Task: estimate the ML-r²SCAN result for a-Ta0.34P0.66 (remark: a learned potential made the glass).
Answer: density 8.42 g/cm³

Q: What does ML-r2SCAN+rVV10 give for Al (100)/ML Bi2Se3?
A: The unrelaxed work of separation is 0.55 J/m².

Q: What does an ML model of the study of adsorption in HSE06 (starting from r2SCAN's structures) give for Mg2Al (0001) in P-3?
A: The adsorption energy of Cl by HSE06 is -1.69 eV.

Q: What does ML-r2SCAN+D3 give for a-Ge0.25Sb0.13Te0.11S0.51 (remark: a learned potential made the glass)?
A: The estimated gap without tail states is 1.78 eV.